Machine-learning estimates, not calculations

silicon carbide in P6₃mc, hexagonal, diffusion of interstitial I, 4H, 1- charge state / surrogate DFT-r2SCAN / migration barrier: 1.34 eV
ordered Hf₀.₅Zr₀.₅O₂ in Pc, monoclinic, complex of Cr at an interstitial site and a W-on-Hf substitution, ordered alloy / ML-predicted DFT-HSE06 (remark: shallow levels aren't counted) / (6+/5+) charge transition level above the VBM: 1.05 eV
rutile germanium dioxide, complex of a Fe-on-Ge substitution and an As-on-Ge substitution / ML-estimated DFT-HSE06 / E_bind (energy released on pairing) for As_Ge⁺ + Fe_Ge⁺ -> (As_Ge-Fe_Ge)²⁺: -0.2 eV
wurtzite gallium nitride, complex of Mn at an interstitial site and a W-on-Ga substitution / ML-estimated DFT-HSE06 / E_bind (energy released on pairing) for W_Ga⁺ + Mnᵢ⁰ -> (W_Ga-Mnᵢ)⁺: 0.88 eV
cubic Sc2O3 in Ia-3, Cl on O's site next to interstitial Cl / ML-predicted DFT-HSE06 / E_bind (energy released on pairing) for neutral pair from neutral constituents: 2.11 eV
IGZO in P2/m, monoclinic, complex of a S-on-O substitution and a Mg-on-Ga substitution, ordered alloy / ML-DFT-HSE06 (remark: shallow levels aren't counted) / (+/-) charge transition level above the VBM: 1.61 eV
Cu2O in Pn-3m, N on O's site next to Nb on Cu's site / ML-predicted DFT-HSE06 / E_bind (energy released on pairing) for EF at midgap: 1.7 eV
silica in P3₂21, trigonal, V_O-mediated I_O diffusion, α-quartz, 3+ charge state / ML-DFT-r2SCAN / migration barrier: 3.78 eV
monoclinic zirconia in P2₁/c, monoclinic, complex of Be at an interstitial site and a Mn-on-Zr substitution / surrogate DFT-HSE06 (remark: shallow levels aren't counted) / (0/-) charge transition level above the VBM: 4.54 eV
BAs in F-43m, Nb migration by the interstitial mechanism, zinc-blende, charge +2 / ML-predicted DFT-HSE06 / migration barrier: 3 eV
hafnon (hafnium silicate), complex of a Mn-on-Hf substitution and a C-on-O substitution / ML-predicted DFT-HSE06 (remark: shallow levels aren't counted) / (6+/5+) charge transition level above the VBM: 0.54 eV
CuAu-I ordered In₀.₅Ga₀.₅As, complex of N at an interstitial site and a Zr-on-Ga substitution, ordered alloy / ML-DFT-HSE06 / E_bind (energy released on pairing) for neutral pair from neutral constituents: 0.99 eV
h-boron nitride, complex of a P-on-N substitution and a Na-on-B substitution / ML-DFT-HSE06 / E_bind (energy released on pairing) for EF at midgap: 2.03 eV
baddeleyite-type hafnium oxide, complex of a N-on-O substitution and a Be-on-Hf substitution / surrogate DFT-HSE06 (remark: shallow levels aren't counted) / (3+/2+) charge transition level above the VBM: 1.48 eV
silicon nitride in P6₃/m, hexagonal, diffusion of interstitial I, β-phase, 1+ charge state / ML-predicted DFT-HSE06 / migration barrier: 0.28 eV
alpha-tin monoxide in P4/nmm, tetragonal, complex of a Zn-on-Sn substitution and a Cl-on-O substitution / ML-predicted DFT-HSE06 / E_bind (energy released on pairing) for Cl_O⁺ + Zn_Sn⁰ -> (Cl_O-Zn_Sn)⁺: 0.34 eV
tetragonal SrTiO3 in I4/mcm, Ca on Ti's site next to La on Sr's site / estimated DFT-HSE06 / E_bind (energy released on pairing) for Fermi level at the host's own trapped hole's level: -0.03 eV
zinc-blende GaAs in F-43m, C on As's site next to Sr on Ga's site / ML-predicted DFT-HSE06 / E_bind (energy released on pairing) for C_As⁻ + Sr_Ga⁰ -> (C_As-Sr_Ga)⁻: 0.51 eV
diamond cubic silicon, complex of Cu at an interstitial site and an As substitutional / surrogate DFT-HSE06 / E_bind (energy released on pairing) for As_Si⁺ + Cuᵢ⁺ -> (As_Si-Cuᵢ)²⁺: -0.42 eV
zircon-type ZrSiO₄, complex of Co at an interstitial site and C at an interstitial site / estimated DFT-HSE06 (remark: shallow levels aren't counted) / (-/2-) charge transition level above the VBM: 6.19 eV
magnesium oxide in Fm3̄m, cubic, complex of a C-on-O substitution and a B-on-Mg substitution / surrogate DFT-HSE06 / E_bind (energy released on pairing) for B_Mg⁺ + C_O²⁻ -> (B_Mg-C_O)⁻: 3.53 eV
titanium in P6₃/mmc, hexagonal, V_Ti-mediated P_Ti diffusion, hcp / estimated DFT-r2SCAN / migration barrier: 1.14 eV
zinc-blende ZnTe, complex of a Cu-on-Zn substitution and a B-on-Zn substitution / ML-DFT-HSE06 / E_bind (energy released on pairing) for B_Zn⁺ + Cu_Zn⁻ -> (B_Zn-Cu_Zn)⁰: 0.42 eV
zinc-blende ZnS in F-43m, Al on Zn's site next to C on S's site / surrogate DFT-HSE06 / E_bind (energy released on pairing) for Al_Zn⁺ + C_S²⁻ -> (Al_Zn-C_S)⁻: 1.51 eV